Surrogate-model predictions

Crystal; Case; Functional; Remark; Result
wurtzite GaN; I at a site normally held by N paired with Li at a site normally held by Ga at nearest-neighbour distance; ML-HSE06; -; binding energy (positive if they attract) (between neutral defects) 7.27 eV
rutile GeO2; complex of strontium at a germanium site and titanium in place of one germanium atom; ML-estimated HSE06; shallow levels aren't counted; ε(+2/+1) above the valence band maximum 0.15 eV